Predictions of a model fitted to DFT for known or invented materials (not first-principles results)

| Formula | Space group | Method | Remark | Result |
|---|---|---|---|---|
| C7H13FeN12 | P-1 | ML-r2SCAN+rVV10 | - | predicted Eg 1.04 eV |
| Ti5CoSn3 | P63/mcm | ML-r2SCAN meta-GGA | - | predicted Eg 0.00 eV |
| monoclinic KSr2NbO5 | P2/c, no. 13 | ML-r2SCAN meta-GGA | - | effective hole mass 6.0 m₀ |
| ZnCdS (Zn content 37.5%)/AlAs heterostructure, (110) orientation, at the in-plane lattice constant of Ge | - | ML-HSE06 with spin–orbit coupling | this method failed a lab check | valence band discontinuity ΔEv (positive if higher in the first layer) -1.10 eV |
| Ir6BeGa4Pd | C2/m | ML-r2SCAN meta-GGA | - | G-modulus 100 GPa |
| KRbTa2Te2O12 | C2/c | ML-r2SCAN meta-GGA | - | average electron effective mass 0.76 m₀ |
| amorphous Sn49In39Zn12 oxide | - | ML-r2SCAN+rVV10 | a learned potential made the glass | formation energy -1.75 eV per atom |
| monoclinic CeCrS3 | P2_1/m, no. 11 | ML-r2SCAN+rVV10 | - | predicted Eg 0.05 eV |
| P63/mmc BN(0001) on Fm-3m SnTe(110) | - | ML-r2SCAN+rVV10 with HSE06 band edges | - | valence band discontinuity ΔEv (positive if higher in the film) -2.53 eV |
| a-SiO2/(Al,Y)Ox/a-HfO2 (Al:Y = 50:50 in the interlayer) | - | ML-r2SCAN meta-GGA | a learned potential made the glass; this method failed a lab check; the HfO2 is largely crystalline | threshold voltage shift -0.171 V |
| hexagonal SrCu2Ga | P6_3/mmc, no. 194 | ML-r2SCAN meta-GGA | - | plasma frequency 5.74 eV |
| cubic SrCu | Pm-3m, no. 221 | ML-r2SCAN, quasi-harmonic to first order | - | r²SCAN orientation-averaged coefficient of linear thermal expansion at 300 K 21.4 ×10⁻⁶ K⁻¹ |